ML-r²SCAN+rVV10 predicts that InSn2Cd in Pm-3m has an ε″ (interband, 1 eV) of 41.9.

ML-r2SCAN predicts that Ru5Pd in Amm2 has a saturation magnetization of 0.033 T.

ML-HSE06 + spin-orbit coupling gives In0.0625Al0.5625Ga0.375As/Al0.375Ga0.625As on AlAs0.875P0.125(001) an estimated energy gap of In0.0625Al0.5625Ga0.375As of 1.90 eV.

ML-r²SCAN+rVV10 predicts that Rb6H5I in P42/mcm (for T = 300 K) has a lattice contribution to the thermal conductivity with 100 nm grains of 0.91 W/(m·K).